Learned estimates of DFT results for materials that may not exist

We ran an ML model of a learned potential on amorphous Al59Si37Hf4 oxynitride with 25% N and found that its density (d) is 3.08 g/cc.
When amorphous cesium-germanium-silicon-arsenic-antimony (12 at.% Cs, 31 at.% Ge, 14 at.% Si, 20 at.% As and 23 at.% Sb) is calculated with an ML model of a learned potential, the density (d) is 4.93 g/cc.
We ran an ML model of a learned potential on amorphous Mg-Al-Ta-Si-O (cation ratio Mg:Al:Ta:Si = 57:26:11:6) and found that its density (d) is 3.83 g/cc.
We ran an ML model of a learned potential on amorphous La53S40Y7 oxide and found that its density (d) is 4.89 g/cc.
When amorphous Ge₃₁.₂Ta₅.₁O₄₀.₈N₂₂.₉ is calculated with an ML model of a learned potential, the density (d) is 4.57 g/cc.
When amorphous Ga96La4 oxide is calculated with an ML model of a learned potential, the density (d) is 4.38 g/cc.
We ran an ML model of a learned potential on amorphous germanium-arsenic-tellurium-sulfur (8 at.% Ge, 13 at.% As, 42 at.% Te and 37 at.% S) and found that its density (d) is 4.28 g/cc.
When amorphous Si₂₄.₄La₁₂.₈Y₂.₈O₃₆N₂₄ is calculated with an ML model of a learned potential, the density (d) is 4.35 g/cc.
When amorphous La39Si33In28 oxide is calculated with an ML model of a learned potential, the density (d) is 4.83 g/cc.
We ran an ML model of a learned potential on amorphous Sr58S29Sc13 oxide and found that its density (d) is 4.04 g/cc.
We ran an ML model of a learned potential on amorphous S78Ta22 oxide and found that its density (d) is 3.76 g/cc.
We ran an ML model of a learned potential on amorphous gallium-antimony-selenium (2 at.% Ga, 10 at.% Sb and 88 at.% Se) and found that its density (d) is 4.42 g/cc.
We ran an ML model of a learned potential on amorphous Ge21Si6Sb5Se61Te7 and found that its density (d) is 4.07 g/cc.
We ran an ML model of a learned potential on amorphous Si49Al43Ti8 oxide and found that its density (d) is 2.48 g/cc.
We ran an ML model of a learned potential on amorphous Si89Ta11 oxynitride with 40% N and found that its density (d) is 3.33 g/cc.
When amorphous Si₃₁.₄Y₆O₄₄.₅N₁₈.₂ is calculated with an ML model of a learned potential, the density (d) is 2.99 g/cc.
We ran an ML model of a learned potential on amorphous Ge9Sb8Te54S29 and found that its density (d) is 4.81 g/cc.
When amorphous Ge24As14Se26Te36 is calculated with an ML model of a learned potential, the density (d) is 4.80 g/cc.
We ran an ML model of a learned potential on amorphous Al₁₅.₃Ti₁₂.₆Si₁₀.₃O₄₇.₅N₁₄.₂ and found that its density (d) is 3.25 g/cc.
We ran an ML model of a learned potential on amorphous Si₂₅.₄Mg₉Ti₃O₅₆.₄N₆.₃ and found that its density (d) is 2.53 g/cc.
We ran an ML model of a learned potential on amorphous silicon-antimony-selenium (6 at.% Si, 7 at.% Sb and 87 at.% Se) and found that its density (d) is 4.13 g/cc.
When amorphous Al₃₂.₃Mg₁₄.₅O₃₃.₅N₁₉.₇ is calculated with an ML model of a learned potential, the density (d) is 2.90 g/cc.
When amorphous Si₂₉Y₉.₂O₄₂.₁N₁₉.₈ is calculated with an ML model of a learned potential, the density (d) is 3.29 g/cc.
When amorphous Mg-doped SiO₂ (10 cation % Mg) is calculated with an ML model of a learned potential, the density (d) is 2.23 g/cc.
We ran an ML model of a learned potential on amorphous Ti-La-Mg-O (cation ratio Ti:La:Mg = 53:27:20) and found that its density (d) is 4.86 g/cc.
We ran an ML model of a learned potential on amorphous silicon scandium oxynitride (Sc/(Si+Sc) = 0.48, N/(N+O) = 0.06) and found that its density (d) is 2.99 g/cc.
We ran an ML model of a learned potential on amorphous gallium-tellurium (52 at.% Ga and 48 at.% Te) and found that its density (d) is 5.03 g/cc.
We ran an ML model of a learned potential on amorphous Si₂₄.₄Ca₁₅.₆O₅₁.₇N₈.₄ and found that its density (d) is 2.89 g/cc.
We ran an ML model of a learned potential on amorphous Si-Mg-Al-O (cation ratio Si:Mg:Al = 72:21:7) and found that its density (d) is 2.35 g/cc.
When amorphous Si₃₂Ti₄.₈O₄₂.₃N₂₀.₉ is calculated with an ML model of a learned potential, the density (d) is 2.66 g/cc.
We ran an ML model of a learned potential on amorphous Si₃₀.₆Al₅.₂Ti₁.₅O₄₃.₉N₁₈.₈ and found that its density (d) is 2.59 g/cc.
When amorphous gallium-germanium-sulfur (8 at.% Ga, 3 at.% Ge and 89 at.% S) is calculated with an ML model of a learned potential, the density (d) is 2.20 g/cc.